formula  symmetry  system  method  remark  (0/+) level relative to the valence band maximum [eV]
beta-BaZrF6  -  fluorine monovacancy (V_F)  ML-DD-RSH-CAM  further charges may be stable  8.97
MgCuP  Pnma  Se on P's site  ML-r2SCAN with HSE06 band edges  further charges may be stable  0.46
pyrochlore Er2Ti2O7  -  chromium substitutional on erbium (Cr_Er)  ML-DFT-HSE06  further charges may be stable; 4f levels left out  0.98
ZnO  F-43m  Al on Zn's site  ML-r2SCAN with HSE06 band edges  further charges may be stable  2.36
hexagonal LiMgP  P63mc, no. 186  magnesium antisite on the lithium site (Mg_Li)  ML-r2SCAN with HSE06 band edges  further charges may be stable  2.22
Gd(SH)S  P21/c  Cl on S's site  ML-r2SCAN with HSE06 band edges  further charges may be stable  2.90
rhombohedral CdGaPO  R3m, no. 160  silicon substitutional on gallium (Si_Ga)  ML-DFT-HSE06  further charges may be stable  1.42
orthorhombic MgHfO3  Pnma, no. 62  copper substitutional on hafnium (Cu_Hf)  ML-r2SCAN with HSE06 band edges  further charges may be stable  1.10
tetragonal ZnGeP2  I-42d, no. 122  indium substitutional on zinc (In_Zn)  ML-DFT-HSE06  further charges may be stable  1.87
cubic SrSe  Fm-3m, no. 225  selenium self-interstitial (Se_i)  ML-DFT-HSE06  further charges may be stable  0.28
monoclinic Cu2CdGeSe3S  Cm, no. 8  indium substitutional on cadmium (In_Cd)  ML-r2SCAN with HSE06 band edges  further charges may be stable  1.02
In2GeSe  I-42d  Mg on In's site  ML-DD-RSH-CAM  further charges may be stable  0.04